Estimates from a network trained on simulations for possibly hypothetical materials (not first-principles results).

According to ML-r2SCAN+U, Ta6Mn2Mg3O20 (P1) has an electron band mass of 3.0 m_e.
According to ML-DFT-r2SCAN, MgTm5CaS8 (Pm) has a shear modulus of 51 GPa.
According to ML-DFT-r2SCAN, NaThTaO5 (P4/nmm) has a shear modulus of 43.4 GPa.
At the ML-r2SCAN+rVV10 with HSE06 band edges level, a nickel atom occupying a copper lattice site in AlHg2CuSe4 (I-4) (growth conditions giving the lowest defect formation energy) (remark: further charges may be stable) shows a defect formation enthalpy with the Fermi energy at midgap of 0.31 eV.
At the ML-r2SCAN+rVV10 level, the (0001) surface of Sr3V2O8 (R-3m) shows an ionization potential of 4.73 eV.
At the ML-DFT-r2SCAN level, BaO10 (P4/mcc) shows an E_form of -0.53 eV atom⁻¹.
At the ML-RPBE level, Ir2MnCa (111) (P4/mmm) shows a ΔE_H (RPBE) of -0.80 eV.
According to ML-DFT-r2SCAN, the neutral germanium vacancy in ordered NiGe0.5Si0.5 (P2_1/m) (at the Ge-rich extreme) has a ΔEf of 1.47 eV.
At the ML-DFT-r2SCAN level, MgGe4O9 (C2) shows an ε_elec from r2SCAN of 3.17.
At the ML-DFT-HSE06 level, Pu20H18I8 (P-1) shows an estimated VBM–CBM gap of 0.00 eV.
According to ML-HSE06 + spin-orbit coupling, AlAs/GaP0.5Sb0.5 on Sn0.75Ge0.25(001) (remark: this method failed a lab check) has a band offset VBM(AlAs) − VBM(GaP0.5Sb0.5) of -0.61 eV.
According to ML-DFT-r2SCAN, LaSrLiS3 (Pnma) has a compression modulus of 53 GPa.